Estimated by a model fitted to DFT

## monoclinic HZO [Pc, no. 7], (V$_{\mathrm{Zr}}$ + Y$_{\mathrm{Zr}}$) complex, alloy with ordered site occupancy
ML-predicted HSE06 results
remark: shallow levels aren't counted
(2−/−) level relative to the valence band maximum: 1.81 eV

## sapphire (alumina), (V$_{\mathrm{O}}$ + Sc$_{\mathrm{Al}}$) complex
ML-estimated HSE06 results
association energy (positive if bound) for neutral pair from neutral constituents: 0.56 eV

## diamond cubic Si [Fd-3m], interstitial N next to interstitial Ni
ML-estimated HSE06 results
association energy (positive if bound) for N$_{\mathrm{i}}$ (q = +1) + Ni$_{\mathrm{i}}$ (q = 0) → (N$_{\mathrm{i}}$–Ni$_{\mathrm{i}}$) (q = +1): 0.76 eV

## m-hafnium oxide, (F$_{\mathrm{O}}$ + As$_{\mathrm{Hf}}$) complex
ML-estimated HSE06 results
association energy (positive if bound) for As$_{\mathrm{Hf}}$ (q = +1) + F$_{\mathrm{O}}$ (q = +1) → (As$_{\mathrm{Hf}}$–F$_{\mathrm{O}}$) (q = +2): 0.02 eV

## wurtzite beryllium oxide, migration of the Au interstitial, q = -1
estimated HSE06 results
migration barrier: 1.04 eV

## tetragonal rutile tin dioxide, (Ti$_{\mathrm{Sn}}$ + Ta$_{\mathrm{Sn}}$) complex
estimated HSE06 results
remark: shallow levels aren't counted
(+/2+) level's depth below the conduction band minimum: 2.76 eV

## α-quartz silica, (C$_{\mathrm{i}}$ + Mg$_{\mathrm{Si}}$) complex
ML-predicted HSE06 results
remark: shallow levels aren't counted
(4−/2−) level relative to the valence band maximum: 7.11 eV

## β-silicon carbide, (Fe$_{\mathrm{i}}$ + Bi$_{\mathrm{Si}}$) complex
ML-HSE06 results
association energy (positive if bound) for E$_{F}$ = E$_{v}$ + E$_{g}$/2: -0.49 eV

## baddeleyite (zirconia), (Cl$_{\mathrm{i}}$ + Y$_{\mathrm{Zr}}$) complex
estimated HSE06 results
association energy (positive if bound) for Y$_{\mathrm{Zr}}$ (q = -1) + Cl$_{\mathrm{i}}$ (q = +1) → (Y$_{\mathrm{Zr}}$–Cl$_{\mathrm{i}}$) (q = 0): 0.58 eV

## cubic calcium fluoride, (S$_{\mathrm{F}}$ + Cd$_{\mathrm{Ca}}$) complex
estimated HSE06 results
remark: shallow levels aren't counted
(+/3+) level's depth below the conduction band minimum: 7.01 eV

## diamond-cubic germanium, migration of the Cd interstitial, q = +2
ML-estimated HSE06 results
migration barrier: 0.5 eV

## rutile germanium dioxide, migration of the Se interstitial, q = +6
estimated r2SCAN results
migration barrier: 1.87 eV

## GaP [F-43m], Hf migration by the interstitial mechanism, zinc-blende, charge +2
ML-r2SCAN results
migration barrier: 1.58 eV

## tetragonal zirconium silicate [I4$_{1}$/amd, no. 141], (C$_{\mathrm{O}}$ + Be$_{\mathrm{Si}}$) complex
ML-HSE06 results
association energy (positive if bound) for Be$_{\mathrm{Si}}$ (q = -2) + C$_{\mathrm{O}}$ (q = +1) → (Be$_{\mathrm{Si}}$–C$_{\mathrm{O}}$) (q = -1): 1.56 eV

## orthorhombic disilicon dinitride oxide [Cmc2$_{1}$, no. 36], (Y$_{\mathrm{Si}}$ + Ga$_{\mathrm{Si}}$) complex
estimated HSE06 results
association energy (positive if bound) for Ga$_{\mathrm{Si}}$ (q = -1) + Y$_{\mathrm{Si}}$ (q = 0) → (Ga$_{\mathrm{Si}}$–Y$_{\mathrm{Si}}$) (q = -1): 0.28 eV

## wurtzite gallium nitride [P6$_{3}$mc, no. 186], (K$_{\mathrm{Ga}}$ + Fe$_{\mathrm{Ga}}$) complex
ML-predicted HSE06 results
association energy (positive if bound) for Fe$_{\mathrm{Ga}}$ (q = 0) + K$_{\mathrm{Ga}}$ (q = -2) → (Fe$_{\mathrm{Ga}}$–K$_{\mathrm{Ga}}$) (q = -2): 0.19 eV

## bixbyite In2O3 [Ia-3], Sr on In's site next to interstitial Cl
ML-predicted HSE06 results
association energy (positive if bound) for Sr$_{\mathrm{In}}$ (q = 0) + Cl$_{\mathrm{i}}$ (q = +1) → (Sr$_{\mathrm{In}}$–Cl$_{\mathrm{i}}$) (q = +1): 0.53 eV

## cuprite cuprous oxide, migration of the P interstitial, q = +5
ML-estimated r2SCAN results
migration barrier: 1.53 eV

## hexagonal La2O3 [P-3m1], Ca on La's site next to Hf on La's site
ML-estimated HSE06 results
association energy (positive if bound) for Ca$_{\mathrm{La}}$ (q = -1) + Hf$_{\mathrm{La}}$ (q = +1) → (Ca$_{\mathrm{La}}$–Hf$_{\mathrm{La}}$) (q = 0): 0.31 eV

## zinc-blende InP [F-43m], Sr on In's site next to interstitial Cr
estimated HSE06 results
association energy (positive if bound) for Sr$_{\mathrm{In}}$ (q = -1) + Cr$_{\mathrm{i}}$ (q = +2) → (Sr$_{\mathrm{In}}$–Cr$_{\mathrm{i}}$) (q = +1): 0.95 eV

## zinc-blende SiGe [F-43m], S on Ge's site next to a vacancy of Si, an ordered alloy
ML-predicted HSE06 results
association energy (positive if bound) for S$_{\mathrm{Ge}}$ (q = +2) + V$_{\mathrm{Si}}$ (q = -1) → (S$_{\mathrm{Ge}}$–V$_{\mathrm{Si}}$) (q = +1): 2.08 eV

## molybdenite (molybdenum disulfide) [P6$_{3}$/mmc, no. 194], (Mn$_{\mathrm{i}}$ + Na$_{\mathrm{Mo}}$) complex
estimated HSE06 results
remark: shallow levels aren't counted
(−/0) level relative to the valence band maximum: 0.63 eV

## 2H-aluminum nitride, (Ga$_{\mathrm{N}}$ + Ga$_{\mathrm{Al}}$) complex
surrogate HSE06 results
association energy (positive if bound) for Ga$_{\mathrm{Al}}$ (q = 0) + Ga$_{\mathrm{N}}$ (q = +1) → (Ga$_{\mathrm{Al}}$–Ga$_{\mathrm{N}}$) (q = +1): 0.41 eV

## h-boron nitride, (Ni$_{\mathrm{i}}$ + Y$_{\mathrm{B}}$) complex
surrogate HSE06 results
remark: shallow levels aren't counted
(2−/−) level relative to the valence band maximum: 5.43 eV